| formula | space group | system | method | remark | (+/0) level relative to the valence band maximum [eV] |
|---|---|---|---|---|---|
| Mo₃(OH)I₅ | #15 | native O interstitial (Oᵢ) | ML-r2SCAN with HSE06 band edges | further charges may be stable | 0.4 |